Values estimated by a neural network for materials that may not exist

amorphous W49Hf37Nb14 oxide | ML-r²SCAN with HSE06's shift (remark: a learned potential made the glass; this method failed a lab check) | estimated Tauc gap 4.15 eV
amorphous Bi38Zr33Hf29 oxide | ML-r²SCAN with HSE06's shift (remark: a learned potential made the glass; this method failed a lab check) | estimated Tauc gap 3.74 eV